Machine-learning estimates, not calculations

Calculations on migration of the Se$_{\mathrm{N}}$–V$_{\mathrm{N}}$ pair in AlN in No. 186 (wurtzite, charge state +2) with surrogate DFT-r2SCAN yield a migration barrier of 4.84 eV.

With surrogate DFT-r2SCAN, we obtain for diffusion of interstitial Ti in Cu$_2$O in No. 224 (cuprite, charge state +2) a migration barrier of 0.62 eV.

Calculations on diffusion of interstitial I in O$_2$Sn in No. 136 (rutile, charge state +1) with ML-DFT-HSE06 yield a migration barrier of 0.66 eV.

Calculations on N migration by the interstitial mechanism in YF3 in Pnma (orthorhombic, charge +1) with estimated DFT-HSE06 yield a migration barrier of 1.2 eV.

With ML-estimated DFT-r2SCAN, we obtain for Cl migration by the vacancy mechanism in GaN in P63mc (wurtzite, on N's site, paired with a vacancy of N, charge +1) a migration barrier of 4.26 eV.

With ML-DFT-r2SCAN, we obtain for diffusion of interstitial As in Al$_2$O$_3$ in No. 167 (corundum, charge state 0) a migration barrier of 1.55 eV.

With ML-predicted DFT-HSE06, we obtain for migration of the Co$_{\mathrm{C}}$–V$_{\mathrm{C}}$ pair in CSi in No. 216 (3C, charge state +2) a migration barrier of 5.93 eV.

Calculations on diffusion of interstitial Fe in FOY in No. 166 (rhombohedral, charge state 0) with ML-predicted DFT-r2SCAN yield a migration barrier of 1.51 eV.